Machine-learning estimates, not calculations

CaMg₂As₂(10-11) covered by Ag₂BaS₂(10-11) by ML-r²SCAN+rVV10 => work of separation 1.16 J/m²
InBr(010) covered by TaSi₂(10-10) by ML-r²SCAN+rVV10 (remark: this method failed a lab check: work of separation) => work of separation 1.36 J/m²
P63/mmc Mg(10-10) on Pnma Ru2Si(001) by ML-r²SCAN+rVV10 => work of separation 2.7 J/m²
P63/mmc Ru(10-11) on P63/mmc Ti(0001) by ML-r²SCAN+rVV10 => work of separation 6.35 J/m²
Cu₃Au(100) covered by AuSn(0001) by ML-r²SCAN+rVV10 => work of separation 2.62 J/m²
WN(0001) covered by Cs(111) by ML-r²SCAN+rVV10 => work of separation 1.93 J/m²
Fd-3m TiW(100) [bcc (100)] on Cmcm CaTi2O4(001) by ML-r²SCAN+rVV10 => work of separation 2.64 J/m²
RbF(100) covered by Cu(110) by ML-r²SCAN+rVV10 (remark: this method failed a lab check: work of separation) => work of separation 0.42 J/m²
Sr₂PdO₃(001) covered by KLaO₂(0001) by ML-r²SCAN+rVV10 => work of separation 0.28 J/m²
GaAs(110) covered by Cd(10-10) by ML-r²SCAN+rVV10 (remark: this method failed a lab check: work of separation) => work of separation 0.9 J/m²
CaAl₄O₇(100) covered by B₆O(0001) by ML-r²SCAN+rVV10 => work of separation 1.81 J/m²
SrNb₄O₆(001) covered by Ag(110) by ML-r²SCAN+rVV10 => work of separation 1.26 J/m²
rock salt-type SrO(001)/Ca(001) interface by ML-r²SCAN+rVV10 (remark: this method failed a lab check: a work of adhesion's change between two substrates) => work of separation 0.6 J/m²
Cmcm ZrSi2(010) on P63/mmc Tc(0001) by ML-r²SCAN+rVV10 => work of separation 4.88 J/m²
Li₃P(0001) covered by DyH₂(111) by ML-r²SCAN+rVV10 (remark: this method failed a lab check: work of separation) => work of separation 0.84 J/m²
Pm-3m TmTl(110) on Fd-3m YIr2(100) by ML-r²SCAN+rVV10 => work of separation 3.16 J/m²
R-3m CsICl2(12-32) on I4/mmm La2O2Te(101) by ML-r²SCAN+rVV10 => work of separation 0.72 J/m²
InNbO₄(010) covered by Co₂B(110) by ML-r²SCAN+rVV10 (remark: this method failed a lab check: work of separation) => work of separation 1.91 J/m²
Co₂FeSi(100) covered by Ta₂B(001) by ML-r²SCAN+rVV10 => work of separation 5.48 J/m²
InBr(010) covered by TeO₂(101) by ML-r²SCAN+rVV10 => work of separation 0.4 J/m²
HfSi₂(010) covered by Sn(110) by ML-r²SCAN+rVV10 => work of separation 2.21 J/m²
P63/mmc Tb(0001) on P-3m1 Hf2N2S(01-11) by ML-r²SCAN+rVV10 (remark: this method failed a lab check: work of separation) => work of separation 2.49 J/m²
wurtzite CuI(10-10) covered by MgS(100) by ML-r²SCAN+rVV10 => work of separation 0.37 J/m²
I-4 ZnIn2Te4(100) on Fd-3m Si(100) by ML-r²SCAN+rVV10 => work of separation 1.13 J/m²
PbZrO₃(011) covered by PtSi(100) by ML-r²SCAN+rVV10 (remark: this method failed a lab check: work of separation) => work of separation 2.09 J/m²
Rb₂P₃(111) covered by VTc(110) by ML-r²SCAN+rVV10 (remark: this method failed a lab check: work of separation) => work of separation 1.89 J/m²
Cu₂ZnSiS₄(010) covered by TiB₂(10-12) by ML-r²SCAN+rVV10 (remark: this method failed a lab check: work of separation) => work of separation 2.09 J/m²
YOF(0001) covered by Pb(111) by ML-r²SCAN+rVV10 (remark: this method failed a lab check: work of separation) => work of separation 0.29 J/m²
ZnGa₂O₄(111) covered by SrBiO₃(011) by ML-r²SCAN+rVV10 => work of separation 2.72 J/m²
P63/mmc Zr(10-10) on Fm-3m Al(110) by ML-r²SCAN+rVV10 => work of separation 3.26 J/m²
LiCoO₂(10-14) covered by Si(110) by ML-r²SCAN+rVV10 => work of separation 1.68 J/m²
Ta₄AlC₃(0001) covered by Cr₅B₃(101) by ML-r²SCAN+rVV10 => work of separation 5.56 J/m²